To the reader: each result here is what a machine-learned model estimates the named functional would give, not a calculation or measurement. Some random noise has been added.

Question: For the (Agᵢ–Auᵢ) defect complex in zinc blende SiGe (F-43m, an ordered alloy), what is the binding energy for neutral defects (positive means attraction) in surrogate HSE06? Answer: 1.4 eV.
When the defect in diamond cubic silicon (Fd-3m, cubic) made by adding interstitial hydrogen to the dopant-decorated vacancy Sb2V is treated with surrogate HSE06, the neutral-interstitial binding energy is 2.6 eV.
Surrogate HSE06 puts the pair binding energy (neutral pair from neutral constituents, positive = bound) for the W-P pair (W_Ge–P_Ge) in zinc-blende SiGe (F-43m, long-range-ordered alloy) at 0.9 eV.
At the surrogate HSE06 level, the trap binding energy (last interstitial only, all species neutral, positive if trapped) for the fluorine interstitial trapped by a monovacancy with one Ga substituted in its first shell in Si-I is 2.8 eV.
For interstitial sodium neighboring an aluminum atom occupying a silicon lattice site in zinc-blende SiGe (F-43m, #216, ordered alloy phase), we find the surrogate HSE06 binding energy (positive if they attract) (between neutral defects) to be 1.6 eV.
In this work, the binding energy of the complex (neutral defects, positive = bound) for a tantalum–carbon defect pair (Ta(Ge)–C(Ge)) in germanium at the surrogate HSE06 level is 1.89 eV.
For the vacancy-dopant cluster Mg2PV in Si-I, surrogate HSE06 gives the vacancy-dopant cluster binding energy (amount by which the neutral cluster lies below all its isolated neutral parts) as 5.7 eV.
In this work, the Eb (neutral pair from neutral constituents, positive if bound) for Ca on Si's site next to La on Si's site in diamond cubic Si (Fd-3m) at the surrogate HSE06 level is 2.18 eV.
What does surrogate HSE06 give for the total complex binding energy (summed formation energies of the neutral constituents minus that of the neutral cluster) of a dopant-vacancy complex of composition Sn2TeV in silicon? 4.38 eV.
The table lists the surrogate HSE06 trap binding energy (last interstitial only, all species neutral, positive if trapped) for interstitial chromium bound to the vacancy-dopant cluster Be3V in α-Ge as 2.82 eV.
We report the surrogate HSE06 incremental binding energy (separate cluster and interstitial minus the combined complex, all neutral) for the Ti_i defect bound to a vacancy with one B on neighbouring lattice sites in α-germanium as about 4.23 eV.
Surrogate HSE06 | the Ag-B pair (AgGe–BGe) in Ge | complex binding energy (neutral pair from neutral constituents, energy cost of separating the pair) | 0.15 eV
Density functional theory with surrogate HSE06 puts the binding energy (positive if they attract) (between neutral defects) for the Au-Cd pair (Au_i–Cd_Ge) in zinc-blende Si0.5Ge0.5 (#216, ordered alloy) at about 1.39 eV.
